CdIn3.96Ga0.04P4S; ML-estimated bandgap; 1.54 eV
Ba₁.₆Sr₀.₄Cu₂HfS₅; ML-estimated bandgap; 1.82 eV
EuS0.99O0.01; ML-estimated bandgap; 1.69 eV
BaKInSe3; ML-estimated bandgap; 2.64 eV